{"compound": "amorphous Sb71Al26Y3 oxynitride with 50% N", "method": "ML-r²SCAN+rVV10", "remark": "a learned potential made the glass", "E [GPa]": 83}
{"compound": "amorphous 59HfO2·41GeO2", "method": "ML-r²SCAN+rVV10", "remark": "a learned potential made the glass", "E [GPa]": 110}
{"compound": "a-Ta0.8Ba0.2O1.856N0.229", "method": "ML-r²SCAN+rVV10", "remark": "a learned potential made the glass", "E [GPa]": 83}
{"compound": "amorphous Ba76Hf24 oxide", "method": "ML-r²SCAN+rVV10", "remark": "a learned potential made the glass", "E [GPa]": 47}
{"compound": "amorphous 48.7HfO2-15.8La2O3-15.8Al2O3-19.7ZrO2 (mol%)", "method": "ML-r²SCAN+rVV10", "remark": "a learned potential made the glass", "E [GPa]": 122}
{"compound": "a-P80Hf17Ga3", "method": "ML-r²SCAN", "remark": "a learned potential made the glass; the modulus is about 15% above a fully relaxed glass's", "E [GPa]": 71}
{"compound": "a-Hf0.61Y0.3Si0.09O1.3N0.367", "method": "ML-r²SCAN+rVV10", "remark": "a learned potential made the glass", "E [GPa]": 136}
{"compound": "amorphous 69La2O3-31Nb2O5 (mol%)", "method": "ML-r²SCAN+rVV10", "remark": "a learned potential made the glass", "E [GPa]": 79}
{"compound": "amorphous 45Ta2O5-27.9ZrO2-10.1Al2O3-17.1SiO2 (mol%)", "method": "ML-r²SCAN+rVV10", "remark": "a learned potential made the glass", "E [GPa]": 95}
{"compound": "amorphous Co53Hf19P9Fe19", "method": "ML-r²SCAN", "remark": "a learned potential made the glass; the modulus is about 15% above a fully relaxed glass's", "E [GPa]": 148}
{"compound": "amorphous Zr37Pb35Hf28 oxide", "method": "ML-r²SCAN+rVV10", "remark": "a learned potential made the glass", "E [GPa]": 76}
{"compound": "a-Si0.76Ti0.24O0.286N1.143", "method": "ML-r²SCAN+rVV10", "remark": "a learned potential made the glass", "E [GPa]": 193}
{"compound": "a-Ga16Ge20Sb6Se58", "method": "ML-r²SCAN+rVV10", "remark": "a learned potential made the glass", "E [GPa]": 27}
{"compound": "amorphous 34.7La2O3-26.6Ta2O5-38.7TiO2 (mol%)", "method": "ML-r²SCAN+rVV10", "remark": "a learned potential made the glass", "E [GPa]": 90}
{"compound": "amorphous 19La2O3-35.4ZrO2-17Ta2O5-28.6HfO2 (mol%)", "method": "ML-r²SCAN+rVV10", "remark": "a learned potential made the glass", "E [GPa]": 109}
{"compound": "Fe43Ni14Si35Zr8 metallic glass", "method": "ML-r²SCAN", "remark": "a learned potential made the glass; the modulus is about 15% above a fully relaxed glass's", "E [GPa]": 156}
{"compound": "Nb80Fe8Y8B4 metallic glass", "method": "ML-r²SCAN", "remark": "a learned potential made the glass; the modulus is about 15% above a fully relaxed glass's", "E [GPa]": 92}
{"compound": "amorphous 57.5Nb2O5-33.1SnO2-9.4TeO2 (mol%)", "method": "ML-r²SCAN+rVV10", "remark": "a learned potential made the glass", "E [GPa]": 74}
{"compound": "a-Hf0.57Zr0.2Al0.12La0.11O1.72N0.11", "method": "ML-r²SCAN+rVV10", "remark": "a learned potential made the glass", "E [GPa]": 137}
{"compound": "Co61Fe17Si16Al6 metallic glass", "method": "ML-r²SCAN", "remark": "a learned potential made the glass; the modulus is about 15% above a fully relaxed glass's", "E [GPa]": 166}
{"compound": "amorphous La94Al6 oxynitride with 29% N", "method": "ML-r²SCAN+rVV10", "remark": "a learned potential made the glass", "E [GPa]": 71}
{"compound": "a-Si0.41Al0.39Hf0.16Zr0.04O0.829N0.651", "method": "ML-r²SCAN+rVV10", "remark": "a learned potential made the glass", "E [GPa]": 164}
{"compound": "amorphous Si30Se47S23", "method": "ML-r²SCAN+rVV10", "remark": "a learned potential made the glass", "E [GPa]": 12}
{"compound": "amorphous 77.6SiO2-10.6B2O3-7.1Al2O3-4.7CaO (mol%)", "method": "ML-r²SCAN+rVV10", "remark": "a learned potential made the glass", "E [GPa]": 59}
{"compound": "amorphous Ni75Ti25", "method": "ML-r²SCAN", "remark": "a learned potential made the glass; the modulus is about 15% above a fully relaxed glass's", "E [GPa]": 129}
{"compound": "amorphous Co64B21P15", "method": "ML-r²SCAN", "remark": "a learned potential made the glass; the modulus is about 15% above a fully relaxed glass's", "E [GPa]": 188}
{"compound": "a-Ge15Se35S50", "method": "ML-r²SCAN+rVV10", "remark": "a learned potential made the glass", "E [GPa]": 11}
{"compound": "amorphous 55ZrO2-31HfO2-9BaO-5TiO2 (mol%)", "method": "ML-r²SCAN+rVV10", "remark": "a learned potential made the glass", "E [GPa]": 123}
{"compound": "amorphous Ge36S41Te23", "method": "ML-r²SCAN+rVV10", "remark": "a learned potential made the glass", "E [GPa]": 21}
{"compound": "a-Ge24Te58Si18", "method": "ML-r²SCAN+rVV10", "remark": "a learned potential made the glass", "E [GPa]": 22}
{"compound": "amorphous C76Si24 at 2.506 g/cm³", "method": "ML-r²SCAN+rVV10", "remark": "a learned potential made the glass", "E [GPa]": 235}
{"compound": "amorphous Li79Al21 oxynitride with 41% N", "method": "ML-r²SCAN+rVV10", "remark": "a learned potential made the glass", "E [GPa]": 95}